Surrogate-model predictions

formula & theory & remark & work of separation [J/m²] \\
\hline
YPd3(100) [Pm-3m] deposited on RbLaSe2(10-14) [R-3m] & surrogate r2SCAN+rVV10 & this method failed a lab check: work of separation & 1.3 \\
Nb2O5(111) with a Pb(001) overlayer & surrogate r2SCAN+rVV10 & this method failed a lab check: a work of adhesion's change between two substrates & 0.4 \\
Rh(111) on YB-ended YB2(11−21) (aluminium diboride structure) & surrogate r2SCAN+rVV10 & this method has passed no lab check, and failed one on pairs that react & 4.8 \\
Mo2B(101) with a Sr(001) overlayer & surrogate r2SCAN+rVV10 & this method has passed no lab check, and failed one on pairs that react & 2.1 \\
Pnma ZrPtGe(001) on P4/nmm LaSF(001) & surrogate r2SCAN+rVV10 & this method failed a lab check: work of separation & 1.3 \\
Mo5Si3(110) [I4/mcm] deposited on InGaAs2(100) [P-4m2] [zincblende (110)] & surrogate r2SCAN+rVV10 & this method failed a lab check: work of separation & 2.4 \\
TiO(001) [C2/m] deposited on SrMg(110) [Pm-3m] & surrogate r2SCAN+rVV10 & - & 1.7 \\
Ti3Se4(10-10) [P6_3/m] deposited on Ag(111) [Fm-3m] & surrogate r2SCAN+rVV10 & - & 1.2 \\
Dy(10-10) [P6_3/mmc] deposited on VB2(10-11) [P6/mmm] & surrogate r2SCAN+rVV10 & - & 3.4 \\
W(100) [Pm-3n] deposited on FeCo(110) [Pm-3m] & surrogate r2SCAN+rVV10 & - & 5.3 \\
ZrIr3(111) [Pm-3m] deposited on W5Si3(101) [I4/mcm] & surrogate r2SCAN+rVV10 & - & 5.1 \\
TaSb2(10-1) [C2/m] deposited on TeO2(100) [P4_12_12] & surrogate r2SCAN+rVV10 & this method failed a lab check: work of separation & 0.4 \\
CuCl(110) [F-43m] deposited on BaCO3(001) [Pnma] & surrogate r2SCAN+rVV10 & - & 0.3 \\
Pnma IrGe(001) on Cmc21 Al4CO4(010) & surrogate r2SCAN+rVV10 & this method failed a lab check: work of separation & 0.9 \\
Cu(110) [Fm-3m] deposited on SrSb2O6(10-11) [P-31m] & surrogate r2SCAN+rVV10 & this method failed a lab check: work of separation & 1.5 \\
Ca(100) [Fm-3m] deposited on Nb3Sn(100) [Pm-3n] & surrogate r2SCAN+rVV10 & - & 1.9 \\
NiGe(001) [Pnma] deposited on Tm(10-10) [P6_3/mmc] & surrogate r2SCAN+rVV10 & - & 3.8 \\
Pd16S7(110) [I-43m] deposited on CoPt(100) [P4/mmm] & surrogate r2SCAN+rVV10 & - & 3.3 \\
Ti5Si4(001) [P4_12_12] deposited on Ca3BiN(110) [Pm-3m] & surrogate r2SCAN+rVV10 & this method failed a lab check: work of separation & 2 \\
TiSi2(001) [Cmcm] deposited on SrGa4(103) [I4/mmm] & surrogate r2SCAN+rVV10 & - & 1.7 \\
Fm-3m ZrC(100) on P63/mmc Re(10-10) & surrogate r2SCAN+rVV10 & - & 3.6 \\
ZrO2(111) [Fm-3m] deposited on RbHoS2(0001) [R-3m] & surrogate r2SCAN+rVV10 & - & 0.2 \\
V(100) [Im-3m] deposited on La2O3(0001) [P-3m1] & surrogate r2SCAN+rVV10 & this method failed a lab check: work of separation & 1.8 \\
WC(10-10) [P-6m2] deposited on CuI(111)A [F-43m] & surrogate r2SCAN+rVV10 & this method failed a lab check: work of separation & 1.2 \\